Surrogate-model predictions

{"compound": "NiSb(10-11)/CoPt(100) junction", "method": "ML-predicted r2SCAN+rVV10", "interfacial work of separation [J/m²]": 3.67}
{"compound": "Fd-3m LaRu2(110) on Ama2 Sr2GeSe4(100)", "method": "ML-predicted r2SCAN+rVV10", "remark": "this method failed a lab check: work of separation", "interfacial work of separation [J/m²]": 1.79}
{"compound": "W2C(101)/Mg(0001) junction", "method": "ML-predicted r2SCAN+rVV10", "interfacial work of separation [J/m²]": 2.81}
{"compound": "Nb3Pt(100)/CaO(100) junction", "method": "ML-predicted r2SCAN+rVV10", "remark": "this method failed a lab check: work of separation", "interfacial work of separation [J/m²]": 1.62}